Approximate values from a learned model for known or invented materials (not first-principles results):

LuBO$_{3}$ [Pnma] | ML-r2SCAN meta-GGA | optical permittivity ε$_{opt}$ 3.41
BaMgZnF$_{6}$ [P-31c] | ML-r2SCAN meta-GGA | optical permittivity ε$_{opt}$ 2.08
Na$_{3}$GaGeO$_{5}$ [Pna2$_{1}$] | ML-r2SCAN meta-GGA | optical permittivity ε$_{opt}$ 2.69
Zn2TeS [Cm] | ML-HSE06 hybrid DFT | optical permittivity ε$_{opt}$ 6.40
CuFeSe$_{2}$ [I-42d] | ML-r²SCAN and HSE06 | optical permittivity ε$_{opt}$ 10.9
ZnGa$_{2}$SnN$_{4}$ [Pmn2$_{1}$] | ML-r2SCAN meta-GGA | optical permittivity ε$_{opt}$ 6.25
Ba$_{8}$SrSb$_{6}$ [R-3] | ML-r²SCAN and r²SCAN+rVV10 | optical permittivity ε$_{opt}$ 8.6
BaCa5Te6 [C2/m] | ML-HSE06 hybrid DFT | optical permittivity ε$_{opt}$ 5.70
LuFe$_{3}$(BO$_{3}$)$_{4}$ [R32] | ML-HSE06 hybrid DFT | optical permittivity ε$_{opt}$ 3.88
LiEuNiF6 [P-31c] | ML-r²SCAN+U and HSE06 | optical permittivity ε$_{opt}$ 2.30
SrSc$_{2}$In$_{2}$GeSeO$_{12}$ [P-1] | ML-HSE06 hybrid DFT | optical permittivity ε$_{opt}$ 3.74
MoWSeSO$_{10}$ [P-4] | ML-HSE06 hybrid DFT | optical permittivity ε$_{opt}$ 3.91